a-Ga-Ge-Se (34 at.% Ge and 30 at.% Se, balance Ga) by ML-r2SCAN with HSE06's shift (remark: a learned potential made the glass; this method failed a lab check) → estimated band gap energy by the Tauc method 0.9 eV
cubic In₃AlAs₄ in P-43m, As-on-In antisite by ML-r2SCAN with HSE06 band edges (remark: further charges may be stable) → donor level (0/+) above E_v 0.8 eV
interface between LaH₂ and SiGe(110) by ML-r²SCAN → specific interfacial energy 0.0 J m-2
amorphous Al80La15Si5 oxide by an ML model of a learned potential → volumetric mass density 3.6 g cm⁻³